ML estimates for materials that may not exist (not calculations).

crystal	functional	unrelaxed work of separation [J/m²]
monolayer arsenene on a Mo(100) electrode	ML-r²SCAN+rVV10	4.9